# Values estimated by a neural network for known or invented materials

Rb3Mo12O36(AsO4) (space group I23) was studied in ML-r²SCAN+U, where its estimated band gap Eg equals 2.55 eV.